# Values estimated by a neural network for materials that may not exist

CuPd(110)–calcium hexaboride-structured YB₆(111) interface
functional: ML-r2SCAN+rVV10
remark: this method failed a lab check
work of separation: 2.6 J/m²

AgMg(110)–Mg-ended cubic perovskite-structured KMgF₃(001) interface
functional: ML-r2SCAN+rVV10
remark: this method failed a lab check
work of separation: 0.5 J/m²

Zn(0001) on CaF2(111) (fluorite structure)
functional: ML-r2SCAN+rVV10
remark: this method failed a lab check
work of separation: 0.3 J/m²

Pb(001) on Al-ended LiAlO2(101) (γ-LiAlO2 structure)
functional: ML-r2SCAN+rVV10
remark: this method failed a lab check
work of separation: 0.6 J/m²